| Crystal | Symmetry | Functional | Result |
|---|---|---|---|
| Y$_2$TaFeCo$_4$Pd$_3$ | P$\bar{1}$ | ML-r2SCAN | ΔH$_f$ -0.3 eV/atom |
| monolayer MoSe2 on Ag(100) | - | ML-r²SCAN+rVV10 | work per unit area to rigidly separate the interface 0.8 J/m^2 |